Neural-network predictions for real and hypothetical materials:

When P21/m ZrSe3(001) on Pm-3m KZnF3(110) is calculated with ML-r²SCAN+rVV10 with HSE06 band edges, the valence band step from KZnF3 to ZrSe3 is 3.3 eV.